YVF₆ in Fm3̄m, (110) slab by ML-r2SCAN+U+rVV10 => surface energy per unit area 0.82 J/m^2
In0.625Ga0.375As/Cd0.125Mg0.875S0.25Te0.75 on GaSb(001) by ML-HSE06 + SOC (remark: this method failed a lab check) => VBO (first layer relative to the second layer) 0.76 eV